Q: What does ML-r2SCAN shifted to the HSE06 gap with spin–orbit coupling give for SrZn3CdSe6 in Pc?
A: The refractive index at 589 nm is 2.83.

Task: estimate the ML-r2SCAN+U shifted to the HSE06 gap result for Pd5Sr6O15 in R32, No. 155.
Answer: refractive index at 589 nm 2.51

Task: estimate the ML-r2SCAN shifted to the HSE06 gap result for GdFe3B4O12 in P21/c, No. 14.
Answer: refractive index at 589 nm 2.00

Task: estimate the ML-r2SCAN+rVV10 shifted to the HSE06 gap result for Ge30H36Se4 in P-1.
Answer: refractive index at 589 nm 2.88